Approximate values from a learned model for known or invented materials (not simulated directly).

According to ML-hybrid DFT (HSE06), Si₂BO₄N [Pmna] has a static dielectric constant κ of 4.74.

According to ML-DFT (r2SCAN), the Hf/InAlP₂(110) interface has an interface energy per unit area of -0.93 J m-2.

At the ML-r2SCAN+rVV10 level, MoSe₂ monolayer on an AuAl₂(111) electrode shows an unrelaxed separation energy per unit area of 0.61 J m-2.

According to ML-r2SCAN+U, Mn₂TiZrSr₄O₁₂ [F222] has a m_h of 2.16 m_e.

According to ML-r2SCAN+rVV10, the (111) surface of YAl2N3 [Cm] has a surface energy σ of 1.68 J m-2.

According to ML-r2SCAN+rVV10, HfS₂ monolayer on a RuAl(110) electrode has an unrelaxed separation energy per unit area of 1.61 J m-2.

At the ML-r2SCAN+rVV10 level, orthorhombic InBr(110) grown on cubic C(100) (remark: this method failed a lab check) shows a work per unit area to separate the interface into two free surfaces of 1.38 J m-2.

According to ML-DFT (r2SCAN), K5MgCu2ScIrO10 [C2] has a predicted band gap of 0.64 eV.